Estimated by a model fitted to DFT

film of LaRu2 (111) on LiO (0001)
functional: surrogate r2SCAN+rVV10
remark: this method failed a lab check: work of separation
work of separation: 5.5 J/m^2

film of NbB2 (10-11) on Ti3Al (10-10)
functional: surrogate r2SCAN+rVV10
work of separation: 4.1 J/m^2

R3m NiS(11-20) on I-42d ZnSiAs2(110)
functional: surrogate r2SCAN+rVV10
remark: this method failed a lab check: work of separation
work of separation: 1.1 J/m^2

film of Cu2ZnGeTe4 (001) on SrO (100)
functional: surrogate r2SCAN+rVV10
work of separation: 0.9 J/m^2

film of TbMg (110) on BaO (100)
functional: surrogate r2SCAN+rVV10
remark: this method failed a lab check: work of separation
work of separation: 0.9 J/m^2

film of TiRe (100) on SrCN2 (01-12)
functional: surrogate r2SCAN+rVV10
remark: this method failed a lab check: work of separation
work of separation: 1.4 J/m^2

film of InGaP2 (100) [zincblende (110)] on WSe2 (0001)
functional: surrogate r2SCAN+rVV10
work of separation: 0.3 J/m^2

film of NbP (001) on PdHg (101)
functional: surrogate r2SCAN+rVV10
work of separation: 3.3 J/m^2

film of IrSi (011) on SrSn (010)
functional: surrogate r2SCAN+rVV10
work of separation: 1.5 J/m^2

film of Fe (111) on Rb2TeCl6 (111)
functional: surrogate r2SCAN+rVV10
remark: this method failed a lab check: work of separation
work of separation: 1 J/m^2

film of Cr2AlC (0001) on t-HfO2 (001)
functional: surrogate r2SCAN+rVV10
remark: this method failed a lab check: work of separation
work of separation: 2.2 J/m^2

film of rhombohedral Ga2O3 (10-11) on TiS3 (10-1)
functional: surrogate r2SCAN+rVV10
work of separation: 0.6 J/m^2

film of TaNi2 (001) on BaF2 (110)
functional: surrogate r2SCAN+rVV10
remark: this method failed a lab check: work of separation
work of separation: 0.7 J/m^2

film of Ti3AlN (110) on Mo5Si3 (110)
functional: surrogate r2SCAN+rVV10
work of separation: 4.3 J/m^2

Im-3m Mo(110) on Pm-3m Sr3BiN(110)
functional: surrogate r2SCAN+rVV10
remark: this method failed a lab check: work of separation
work of separation: 1 J/m^2

film of hexagonal Co (0001) on TbHg (110)
functional: surrogate r2SCAN+rVV10
work of separation: 3.1 J/m^2

I41md NbAs(101) on P4/mmm CoPt(101)
functional: surrogate r2SCAN+rVV10
work of separation: 3.2 J/m^2

film of Li (110) on TiGe2 (001)
functional: surrogate r2SCAN+rVV10
work of separation: 1.7 J/m^2

film of TaP (001) on PtIn2 (111)
functional: surrogate r2SCAN+rVV10
work of separation: 3.1 J/m^2

F-43m BP(100) on Pnma MgB4(101)
functional: surrogate r2SCAN+rVV10
work of separation: 3.3 J/m^2

Si-ended CoSi (111)–Cd (0001) interface
functional: surrogate r2SCAN+rVV10
remark: this method has passed no lab check, and failed one on pairs that react
work of separation: 1.9 J/m^2

Pnnm CrB4(101) on I-42d ZnSnP2(100)
functional: surrogate r2SCAN+rVV10
remark: this method failed a lab check: work of separation
work of separation: 1.6 J/m^2

film of Mo (110) on AgAuF4 (101)
functional: surrogate r2SCAN+rVV10
remark: this method failed a lab check: work of separation
work of separation: 3 J/m^2

Fd-3m HfMo2(100) on I4/mmm Sr2ZnN2(001)
functional: surrogate r2SCAN+rVV10
remark: this method failed a lab check: work of separation
work of separation: 3 J/m^2

film of tetragonal MoO2 (001) on Pt (100)
functional: surrogate r2SCAN+rVV10
work of separation: 2.2 J/m^2

B-ended HfB2 (0001)–Ir (001) interface
functional: surrogate r2SCAN+rVV10
remark: this method has passed no lab check, and failed one on pairs that react
work of separation: 5.4 J/m^2

Im-3m Ta(110) on P-3m1 CaO2H2(0001)
functional: surrogate r2SCAN+rVV10
remark: this method failed a lab check: work of separation
work of separation: 0.4 J/m^2

film of Se (10-10) on LaOBr (001)
functional: surrogate r2SCAN+rVV10
work of separation: 0.2 J/m^2

film of GaAs (110) on Ba2ZnN2 (001)
functional: surrogate r2SCAN+rVV10
work of separation: 0.7 J/m^2

film of Au (111) on LaRh (111)
functional: surrogate r2SCAN+rVV10
work of separation: 2.4 J/m^2

film of ScSe (100) on Ti6O (10-10)
functional: surrogate r2SCAN+rVV10
work of separation: 1.8 J/m^2

film of YCuS2 (101) on Xe (111)
functional: surrogate r2SCAN+rVV10
work of separation: 0.2 J/m^2